Estimates, from a fitted model

The reference value for the ML-estimated band gap of sodium gadolinium aluminum bromide (Na3Gd0.92Al0.08Br6) is 4.5 electronvolts.
The reference value for the ML-estimated band gap of EuNbS4 is 1.7 electronvolts.
The reference value for the ML-estimated band gap of calcium mercury nitride (Ca2HgN2) is 1.1 electronvolts.
The reference value for the ML-estimated band gap of In0.24P0.5Ga0.76As0.5 is 1.8 electronvolts.